Machine-learning estimates, not calculations

| Crystal | Theory | Remark | Work of separation (WoS) [J m⁻²] |
|---|---|---|---|
| Rh(111) on a CaSe(100) substrate | estimated r²SCAN+rVV10 | this method failed a lab check: work of separation | 1.44 |
| Dy(10-11) on a PtAl(100) substrate | estimated r²SCAN+rVV10 | - | 3.19 |
| P6422 TaSi2(0001) on P42/mmc PtS(112) | estimated r²SCAN+rVV10 | this method failed a lab check: work of separation | 3.46 |
| Y3Ge5(001) on a Ni3Se2(10-11) substrate | estimated r²SCAN+rVV10 | - | 1.62 |